Estimated by a model fitted to DFT

Task: estimate the ML-estimated HSE06 result for nickel at an interstitial site adjacent to gallium-site iron (Ni_{i}–Fe_{Ga}) in GaN (remark: shallow levels aren't counted).
Answer: donor level (+1/0) above E_v 1.84 eV

Q: What does ML-estimated HSE06 give for interstitial Cr next to interstitial K in C (space group Fd-3m)?
A: The pair binding energy (Cr_{i}^{+2} + K_{i}^{+1} → (Cr_{i}–K_{i})^{+3}, positive means attraction) is -1.21 eV.